Properties predicted by machine learning for possibly hypothetical materials (not calculations)

Compound; Symmetry; Case; Functional; Remark; Formation energy E_f of the defect with charge +1 for a Fermi level at the top of the valence band [eV]
Mg4PoSe2S; Pmm2, orthorhombic; polonium on the magnesium site (Po_Mg), at the defect's most favorable μ limit; ML-r2SCAN+rVV10 with HSE06 band edges; further charges may be stable; 1.53
Bi3SbTe6; R-3m, rhombohedral; bromine substitutional on tellurium (Br_Te), at the defect's most favorable μ limit; ML-r2SCAN+rVV10 with HSE06 band edges; further charges may be stable; 0.05